Pd(110)/1L GeSe junction; ML-r2SCAN+rVV10 with HSE06 band edges (remark: this method failed a lab check); φBn: 1.00 eV
Sn(100)/1L PtSe₂ junction; ML-r2SCAN+rVV10 with HSE06 band edges (remark: this method failed a lab check); φBn: 0.71 eV
NbS₂/1L PtTe₂ junction; ML-r2SCAN+rVV10 with HSE06 band edges (remark: this method failed a lab check); φBn: 1.03 eV
monolayer Bi2Te3 on ZrTe2; ML-r2SCAN+rVV10 with HSE06 band edges (remark: this method failed a lab check); φBn: -0.07 eV
Fe(110)/1L PtSe₂ junction; ML-r2SCAN+rVV10 with HSE06 band edges (remark: this method failed a lab check); φBn: 1.15 eV
monolayer PtTe2 on As(01-12); ML-r2SCAN+rVV10 with HSE06 band edges (remark: this method failed a lab check); φBn: 0.56 eV
ZrN(100)/1L SnSe₂ junction; ML-r2SCAN+rVV10 with HSE06 band edges (remark: this method failed a lab check); φBn: 0.00 eV
monolayer h-BN on As(01-12); ML-r2SCAN+rVV10 with HSE06 band edges (remark: this method failed a lab check); φBn: 3.27 eV